Estimates, from a fitted model

# ML-estimated atomic volume [Å³]; ML-estimated formation enthalpy [eV/atom]; ML-estimated melting point [K]; ML-estimated Young modulus [GPa]
KNb(GeO3)3 (P-6c2) | 15.12, -2.2, 1495, 90
In2Ge2Sr2O9 | 13.74, -2.4, 1879, 130
NaTaGeS5 | 22.5, -0.9, 1070, 43
Nb3Pt4 | 16.07, -0.62, 2060, 260
CsTmSe2 | 31.3, -2.0, 1716, 59
Ca3Be2Cu2As4 | 18.78, -0.78, 1516, 110
SrAg3HAs2O8 | 13.80, -1.4, 1037, 48
GaBrO (Pmmn) | 20.1, -1.7, 1023, 53
Ta0.3Bi2.7RuO7 | 14.02, -1.4, 1268, 100
Na2La3SbO8 | 14.55, -2.9, 1868, 120
KCaPO4 | 13.62, -3.0, 1596, 80
Pb2Mn0.06Mg0.94SeO6 | 14.33, -1.5, 1130, 80
Hg2MoO5 | 14.91, -1.3, 918, 53
KCoH4SO6F | 10.97, -1.5, 697, 44
P0.06As0.94S | 25.5, -0.17, 587, 19
BaMgSi2O6 | 13.14, -3.3, 1675, 120
Sm2NbSi0.02Ge1.98 (P4/nmm) | 22.2, -0.8, 1934, 140
LaY5BrO11 (P21/c) | 14.56, -3.4, 2070, 160
AsFeTeO7 | 11.59, -1.4, 1197, 170
Eu2InBiO5 | 15.53, -2.4, 1707, 120
Pr6Tl2B3S9F11 | 19.15, -2.7, 1210, 61
Co2Ge3Te3 | 20.6, -0.24, 1152, 150
NaCoMoLiO5 | 12.11, -2.0, 1167, 80
Nb3SbC2 | 14.20, -0.61, 2487, 260
LiNbSiO5 | 11.57, -2.9, 1516, 150
NaEr3Si2O8F2 | 12.10, -3.6, 1886, 160
Mn3Cu0.72Ge0.28N0.86 | 11.95, -0.25, 1396, 200
LiNi0.4Al0.1Zn0.03Mg0.47O2 | 8.60, -2.1, 1428, 180
K2MgTi5S12 | 22.2, -1.5, 1287, 53
AsS2AgF10 (Pbca) | 15.22, -1.7, 343, 17
Cd2PSe4F | 24.3, -0.75, 975, 37
Os2MoP4 (Immm) | 14.37, -0.46, 1748, 290